A fitted model's guesses for known or invented materials (not simulated directly).

Compound, Symmetry, Method, Remark, Result
"Co3Mo electrode on HfO2, with 2 interfacial O atoms per nm²", -, ML-r²SCAN, a learned potential made the glass, unrelaxed work of separation 2.58 J m-2
C3H6NO5PZn, No. 14, ML-HSE, -, predicted energy gap 6.56 eV
AuBCaPt2, No. 107, ML-r²SCAN, -, predicted energy gap 0.00 eV
CsGdMnSe3, No. 63, ML-r²SCAN+rVV10, without LO-TO splitting, highest-frequency Γ mode without LO–TO splitting 246 cm⁻¹